Estimates, from a fitted model

For each compound: ML-estimated lattice constant a [Å]; ML-estimated highest zone-center phonon frequency [cm⁻¹]; ML-estimated Debye temperature [kelvin]; ML-estimated bulk modulus [GPa]; ML-estimated volume per atom [Å³]
LaAl1.2Si0.8 [No. 141] 4.401 404 420 78 23
Cs3BiTe3 [No. 198] 12.26 149 100 10.9 48
La2Pt2Sb [P4/mbm] 7.69 161 200 91 25
BaMnFeF [No. 129] 4.223 312 230 45.3 21
Cu2Ge [No. 194] 4.482 237 310 120 13.3
Ba2PdWO6 [No. 166] 6.37 827 320 128 14.1
Sr2Hg2OF6 [No. 227] 9.60 532 240 81 15.3
HSrAl3N4 [No. 88] 8.66 1572 600 119 11.6
Ta0.28Ti0.72 [No. 191] 5.387 275 240 121 17.6
CaCu5Zn [No. 166] 5.813 263 330 94 15.0
Sr6Pt16As7 [No. 225] 7.34 218 200 118 19.1
Ca3NiPtO6 [No. 167] 9.00 650 430 140 12.0
PbBi1.27Sb0.73Te4 [No. 166] 4.371 143 160 39.7 33
Yb2Ga9.5Sb0.5Pd3 [No. 127] 8.74 243 260 94 17.6
Cu3Si [No. 223] 5.064 324 390 146 11.9
Lu0.25Gd0.75Cr6Ge6 [No. 191] 5.516 323 460 126 14.9